A fitted model's guesses for known or invented materials.

At the ML-DFT-r2SCAN level, Y$_{5}$Ge$_{3}$ deposited on cadmium sulfide (0001) shows an interfacial energy of -2.12 J/m^2. According to ML-DFT-r2SCAN, HfPt$_{3}$ deposited on O-terminated diamond(111) has an interfacial energy of -2.95 J/m^2. At the ML-DFT-r2SCAN level, HfPt$_{3}$ deposited on AlGaAs$_{2}$(110) shows an interfacial energy of 0.97 J/m^2. According to ML-DFT-r2SCAN, Lu$_{3}$Si$_{5}$ deposited on aluminum antimonide (001) has an interfacial energy of 0.45 J/m^2. According to ML-DFT-r2SCAN, NbPt2 on c-BN(110) has an interfacial energy of 3.95 J/m^2. According to ML-DFT-r2SCAN, Er$_{2}$Pt deposited on 4H-SiC(0001) has an interfacial energy of 1.28 J/m^2. At the ML-DFT-r2SCAN level, HfIr$_{3}$ deposited on Ga$_{2}$AsP(001) shows an interfacial energy of 0.58 J/m^2. At the ML-DFT-r2SCAN level, iron germanide deposited on cadmium sulfide (0001) shows an interfacial energy of 1.23 J/m^2. At the ML-DFT-r2SCAN level, TiS on 4H-SiC(000-1) shows an interfacial energy of 1.49 J/m^2. According to ML-DFT-r2SCAN, PdCu deposited on AlGaN$_{2}$(000-1) has an interfacial energy of 1.76 J/m^2. At the ML-DFT-r2SCAN level, ZrGa$_{2}$ deposited on In$_{2}$AsP(110) shows an interfacial energy of 0.68 J/m^2. At the ML-DFT-r2SCAN level, triiron silicide deposited on silicon(100), with Sn segregation shows an interfacial energy of 2.12 J/m^2.